Estimated by a model fitted to DFT

monoclinic zirconium(IV) oxide, aluminum–tantalum defect pair (AlZr–TaZr) by ML-HSE06 -> pairing energy (positive = bound) for ($\mathrm{Al_{Zr}}$–$\mathrm{Ta_{Zr}}$)$^{0}$ formed from $\mathrm{Al_{Zr}}^{-}$ + $\mathrm{Ta_{Zr}}^{+}$ 0.34 eV
c-elemental silicon, silver–selenium defect pair (AgSi–SeSi) by ML-estimated HSE06 -> pairing energy (positive = bound) for neutral pair from neutral constituents 2.24 eV
fluorite calcium difluoride, yttrium–chlorine defect pair ($\mathrm{Y_{Ca}}$–$\mathrm{Cl_{i}}$) by surrogate HSE06 -> pairing energy (positive = bound) for neutral pair from neutral constituents 5.21 eV
hexagonal lanthanum sesquioxide (space group P$\bar{3}$m1), niobium diffusing interstitially, 3+ charge state by ML-estimated r²SCAN -> migration barrier 1.92 eV
wurtzite gallium mononitride (space group P6$_3$mc), manganese–yttrium defect pair (MnGa–YGa) by surrogate HSE06 -> pairing energy (positive = bound) for ($\mathrm{Mn_{Ga}}$–$\mathrm{Y_{Ga}}$)$^{2+}$ formed from $\mathrm{Mn_{Ga}}^{2+}$ + $\mathrm{Y_{Ga}}^{0}$ 0.22 eV
α-aluminum(III) oxide (space group R$\bar{3}$c), silicon–tin defect pair (SiAl–SnAl) by estimated HSE06 -> pairing energy (positive = bound) for neutral pair from neutral constituents 2.65 eV
h-boron nitride (space group P6$_3$/mmc), germanium–oxygen defect pair (GeB–ON) by surrogate HSE06 -> pairing energy (positive = bound) for ($\mathrm{Ge_{B}}$–$\mathrm{O_{N}}$)$^{2+}$ formed from $\mathrm{Ge_{B}}^{+}$ + $\mathrm{O_{N}}^{+}$ -1.48 eV
diamond-cubic germanium (space group Fd$\bar{3}$m), sulfur–tellurium defect pair (SGe–TeGe) by ML-HSE06 -> pairing energy (positive = bound) for ($\mathrm{S_{Ge}}$–$\mathrm{Te_{Ge}}$)$^{2+}$ formed from $\mathrm{S_{Ge}}^{0}$ + $\mathrm{Te_{Ge}}^{2+}$ 1.47 eV
rhombohedral lanthanum aluminium oxide, niobium–yttrium defect pair (NbLa–YAl) by estimated HSE06 -> pairing energy (positive = bound) for neutral pair from neutral constituents 0.36 eV
4H-SiC (space group P63mc), Ga on Si's site next to Re on C's site by ML-predicted HSE06 -> pairing energy (positive = bound) for ($\mathrm{Ga_{Si}}$–$\mathrm{Re_{C}}$)$^{0}$ formed from $\mathrm{Ga_{Si}}^{-}$ + $\mathrm{Re_{C}}^{+}$ 1.04 eV
ZnO (space group P63mc), Se migration by the interstitial mechanism, wurtzite, charge +2 by estimated HSE06 -> migration barrier 0.98 eV
β-gallium sesquioxide, carbon–tungsten defect pair (CO–WGa) by ML-estimated HSE06 -> pairing energy (positive = bound) for ($\mathrm{C_{O}}$–$\mathrm{W_{Ga}}$)$^{+}$ formed from $\mathrm{C_{O}}^{0}$ + $\mathrm{W_{Ga}}^{+}$ 1.15 eV
monoclinic ordered Hf$_{0.5}$Zr$_{0.5}$O$_2$ (space group Pc), fluorine–indium defect pair (FO–InHf), ordered mixed crystal by surrogate HSE06 -> pairing energy (positive = bound) for Fermi energy at the conduction band edge 0.7 eV
orthorhombic disilicon dinitride oxide (space group Cmc2$_1$), calcium–chromium defect pair ($\mathrm{Ca_{Si}}$–$\mathrm{Cr_{i}}$) by ML-estimated HSE06 -> pairing energy (positive = bound) for neutral pair from neutral constituents 4.88 eV
zinc-blende gallium monoarsenide (space group F$\bar{4}$3m), migration of the $\mathrm{Te_{As}}$–$\mathrm{V_{As}}$ pair, 4+ charge state by ML-HSE06 -> migration barrier 2.32 eV
bixbyite diindium trioxide, calcium–vacancy defect pair (CaIn–VIn) by ML-HSE06 -> pairing energy (positive = bound) for ($\mathrm{Ca_{In}}$–$\mathrm{V_{In}}$)$^{+}$ formed from $\mathrm{Ca_{In}}^{0}$ + $\mathrm{V_{In}}^{+}$ 1.57 eV